Values estimated by a neural network (not simulated directly)

We ran ML-r2SCAN+rVV10 on Rb$_{3}$SF (space group #221) and found that its electron effective mass is 0.36 electron masses.
When ZnH$_{38}$C$_{22}$I$_{6}$N$_{4}$ (space group #14) is calculated with ML-r2SCAN+rVV10, the electron effective mass is 3.7 electron masses.
When NaHSeO$_{4}$ (space group #14) is calculated with ML-r2SCAN, the electron effective mass is 0.63 electron masses.
We ran ML-r2SCAN on Ti$_{2}$Pb$_{2}$K$_{2}$O$_{7}$ (space group #147) and found that its electron effective mass is 0.89 electron masses.
When BaB8O11(OH)4 (space group P21) is calculated with ML-r2SCAN, the electron effective mass is 0.63 electron masses.
We ran ML-r2SCAN+rVV10 on Be$_{7}$H$_{9}$Cl$_{3}$KB (space group #2) and found that its electron effective mass is 1.18 electron masses.
When C$_{14}$H$_{6}$CuN$_{7}$O$_{3}$ (space group #8) is calculated with ML-r2SCAN+rVV10, the electron effective mass is 5.8 electron masses.
When Rb2MgSiS4 (space group Fddd) is calculated with ML-r2SCAN+rVV10, the electron effective mass is 0.46 electron masses.
When InMgYS$_{4}$ (space group #11) is calculated with ML-HSE06 + spin-orbit coupling, the electron effective mass is 0.61 electron masses.
We ran ML-r2SCAN on Li4RuSnO6 (space group C2) and found that its electron effective mass is 7.3 electron masses.
When Cd$_{6}$VNb$_{2}$N$_{9}$ (space group #12) is calculated with ML-r2SCAN, the electron effective mass is 0.86 electron masses.
When Tl2TiTa2WO11 (space group C2/c) is calculated with ML-r2SCAN, the electron effective mass is 1.08 electron masses.
When MgGd$_{14}$O$_{22}$ (space group #15) is calculated with ML-r2SCAN, the electron effective mass is 0.72 electron masses.
We ran ML-r2SCAN on Pb$_{3}$Bi$_{4}$La$_{4}$Ba$_{3}$O$_{18}$ (space group #36) and found that its electron effective mass is 0.68 electron masses.
When Sc4Nb2O11 (space group P21/c) is calculated with ML-HSE06 with spin-orbit coupling where it matters, the electron effective mass is 3.0 electron masses.
We ran ML-r2SCAN+U+rVV10 on Mg$_{2}$K$_{3}$Br$_{2}$Cl$_{5}$ (space group #139) and found that its electron effective mass is 0.40 electron masses.